All values below are estimates from a machine-learned model of what the named method would give, not calculations or measurements. Some random noise has been added.

ML-predicted HSE06 predicts the interstitial detachment energy (cost of moving the added interstitial far from the cluster, all species neutral) for a complex of one vacancy and one In on adjoining lattice sites in silicon with an interstitial Sc atom attached to be 2.6 eV.
In the ML-predicted r2SCAN+rVV10 description of the Pt(111)/VN(001) (rock salt structure) boundary decorated with an amount of Zr equivalent to 0.86 ML (remark: this method has passed no lab check, and failed one on pairs that react), the relaxed separation energy per unit area is 2.9 J/m2.
ML-predicted r2SCAN impurity-modified work of separation for a layer of CuZn(110) on a substrate of A-type sesquioxide-type La2O3(0001) with O impurities at 6.4e14 cm⁻² sandwiched between them (remark: not checked against measurements): 0.9 J/m².
Based on ML-predicted r2SCAN, the segregation energy (minimum dopant energy over interface sites minus its energy within the semiconductor) for one Mn atom in an interstitial position at the junction of Zr5Ge3 (Mn5Si3 type) and Si(111) (remark: an idealized interface) is estimated at -2.20 eV.
Applied to the complex formed when interstitial Fe joins the vacancy-dopant cluster Sn2V in silicon (remark: all defects neutral), ML-predicted HSE06 gives the stepwise interstitial binding energy as 2.23 eV.
The energy of segregation (dopant at the optimal interface site minus dopant in the semiconductor) that ML-predicted r2SCAN assigns to the Al_i defect where amorphous Ti0.8Si0.2O2 meets SiGe(001) (remark: an idealized interface; a learned potential made the glass) is -4.1 eV.
Modelling the nearest-neighbour configuration of the vanadium interstitial and substitutional Re on the Ge site in Ge with ML-predicted HSE06, one finds that the pairing energy (isolated neutral defects minus neutral pair, positive if bound) is 2.6 eV.
ML-predicted HSE06 | Co at an interstitial site held at the Se3V complex in germanium | sequential binding energy (energy with which the preformed neutral cluster holds one further neutral interstitial) | 1.7 eV
Our ML-predicted HSE06 estimate of the complex binding energy (sum of the two neutral formation energies minus that of the neutral pair) for the B_Si substitutional defect as a nearest neighbour of Bi substituting for N in Si3N4 (P63/m) is 2.9 eV.
Checked the ML-predicted r2SCAN segregation energy for Sb on the Ge sublattice at the boundary between Ge(001) and a film of TiSi2 (C54) (remark: an idealized interface) and got -0.7 eV.
With ML-predicted r2SCAN+rVV10, the relaxed separation work (lower of the values for leaving the impurity on the film or on the substrate) for the W(110)/MnP-type PtSi(111) interface after the addition of S at a dose of 4.5e14 cm^-2 (remark: this method has passed no lab check, and failed one on pairs that react) is 1.6 J/m2.
According to ML-predicted r2SCAN, the work of separation for RuAl(110) on fluorite-type CaF2(110) with an amount of B equivalent to 0.42 ML where the two meet (remark: not checked against measurements) equals 0.79 J/m2.
System: ZrPt3 (relaxed from COD 1522858) on SiGe(001) with a single B interstitial at the interface (remark: an idealized interface); functional: ML-predicted r2SCAN; segregation energy per dopant atom: -2.8 eV.
The ML-predicted HSE06 data give the neutral binding energy (referenced to the two isolated neutral defects, positive if pairing is favoured) for one Au atom in an interstitial position immediately neighbouring the Cu interstitial in silicon as 0.7 eV.
The ML-predicted r2SCAN data give the interface segregation energy for a single Cr interstitial at the interface of Si(111) with an overlayer of TiOs (relaxed from COD 1537945) (remark: an idealized interface) as -1.63 eV.
For an interface holding 7.3 atoms/nm² of S between W(110) and SiO2(0001) (quartz structure) (remark: this method failed a lab check: a work of adhesion's change between two substrates), we find the ML-predicted r2SCAN+rVV10 interfacial work of separation (both surfaces relaxed, impurity retained by the one that binds it more strongly) to be 0.48 J/m².
